Estimated by a model fitted to DFT

| compound | space group | system | theory | remark | result |
|---|---|---|---|---|---|
| α-quartz SiO2 | - | I on O's site next to Mg on Si's site | ML-estimated HSE06 | shallow levels aren't counted | +2/+1 level relative to the VBM 1.24 eV |
| polar orthorhombic HfO2 | - | Hf_i-Ni_i pair | ML-predicted HSE06 | shallow levels aren't counted | ε(-1/-2) referenced to the valence band edge 5.15 eV |
| corundum (Al2O3) | - | Br at a site normally held by O as a nearest neighbour of O at an interstitial site | ML-HSE06 | shallow levels aren't counted | thermodynamic charge transition level (+2/+1) from the valence band 0.87 eV |
| 3C-SiC | F-43m | P-on-Si substitution directly beside the Te-on-Si substitution | ML-estimated HSE06 | shallow levels aren't counted | +3/+2 level relative to the VBM 1.84 eV |
| m-ZrO2 | - | one Na atom in place of a host Zr atom and the Ga-on-Zr substitution side by side | ML-estimated HSE06 | shallow levels aren't counted | transition level for 0/-1 relative to the VBM 0.78 eV |